Predictions of a model fitted to DFT (not simulated directly):

crystal & space group & system & method & remark & result \\
\hline
Sc3Pt2AuIn3 & P-62m & - & ML-r2SCAN meta-GGA & - & plasma frequency 3.47 eV \\
monolayer HfSe2 on Ti(0001) & - & - & ML-r2SCAN+rVV10 & - & unrelaxed work of separation W_sep 2.32 J m-2 \\
PtAu2Ga6 & Immm & - & ML-r2SCAN meta-GGA & - & shear modulus G 20.6 GPa \\
MgO2C2 & P-3m1 & oxygen-on-magnesium antisite defect (O_Mg) & ML-r2SCAN with HSE06 band edges & further charges may be stable & trap level E_t − E_v (+/0) 0.77 eV \\